{"compound": "amorphous aluminum niobium silicon oxide (Nb/(Al+Nb+Si) = 0.34, Si/(Al+Nb+Si) = 0.22)", "method": "ML-r2SCAN with HSE06's shift", "remark": "a learned potential made the glass; this method failed a lab check", "predicted Tauc gap [eV]": 4.51}
{"compound": "a-HfZrWSiON (11.4 at.% Hf, 11.4 at.% Zr, 5.9 at.% W, 5.9 at.% Si, 47.2 at.% O and 18.4 at.% N)", "method": "ML-r2SCAN with HSE06's shift", "remark": "a learned potential made the glass; this method failed a lab check", "predicted Tauc gap [eV]": 3.47}
{"compound": "amorphous silicon lead oxide (Pb/(Si+Pb) = 0.3)", "method": "ML-r2SCAN with HSE06's shift", "remark": "a learned potential made the glass; this method failed a lab check", "predicted Tauc gap [eV]": 4.50}
{"compound": "a-SiBCaON (30.8 at.% Si, 9.4 at.% B, 2.6 at.% Ca, 15.5 at.% O and 41.8 at.% N)", "method": "ML-r2SCAN with HSE06's shift", "remark": "a learned potential made the glass; this method failed a lab check", "predicted Tauc gap [eV]": 4.65}
{"compound": "amorphous Ge25S34Se41", "method": "ML-r2SCAN with HSE06's shift", "remark": "a learned potential made the glass; this method failed a lab check", "predicted Tauc gap [eV]": 1.99}
{"compound": "a-BAlMgSiON (28.8 at.% B, 11.2 at.% Al, 1.7 at.% Mg, 1.3 at.% Si, 42.8 at.% O and 14.3 at.% N)", "method": "ML-r2SCAN with HSE06's shift", "remark": "a learned potential made the glass; this method failed a lab check", "predicted Tauc gap [eV]": 5.52}
{"compound": "amorphous aluminum tantalum oxide (Ta/(Al+Ta) = 0.47)", "method": "ML-r2SCAN with HSE06's shift", "remark": "a learned potential made the glass; this method failed a lab check", "predicted Tauc gap [eV]": 4.90}
{"compound": "amorphous gallium tantalum oxide (Ga0.92Ta0.08O1.58)", "method": "ML-r2SCAN with HSE06's shift", "remark": "a learned potential made the glass; this method failed a lab check", "predicted Tauc gap [eV]": 3.78}